Read every value below as a machine-learned estimate of what the stated method would give, not as a calculation or measurement. Some random noise has been added.

Note on the LaSi2/Ge(001) heterointerface hosting Cu at an interstitial site (remark: an idealized interface): segregation energy with ML-predicted r2SCAN is -2.5 eV.
The entry for an interface between TiN (rock salt) and Si(110) containing the Ni interstitial (remark: an idealized interface) records the ML-predicted r2SCAN segregation energy (dopant energy at the best interface site minus that inside the semiconductor) as -2.0 eV.
The ML-predicted r2SCAN interfacial segregation energy for the amorphous Hf2La2O7/Si(001) heterointerface hosting an extra Ru atom between lattice sites (remark: an idealized interface; a learned potential made the glass) is about -0.3 eV.
The entry for P at a site normally held by Si at the buried interface of amorphous Al2Ti2O7-covered Si(001) (remark: an idealized interface; a learned potential made the glass) records the ML-predicted r2SCAN dopant segregation energy (positive if the dopant prefers the semiconductor interior to every interface site) as about -0.8 eV.
Note that the ML-predicted r2SCAN segregation energy (dopant energy at the best interface site minus that inside the semiconductor) for one Si atom in place of a host Ge atom at the interface of Ge(001) with an overlayer of Au2Ga (relaxed from COD 1510410) (remark: an idealized interface) is -0.3 eV.
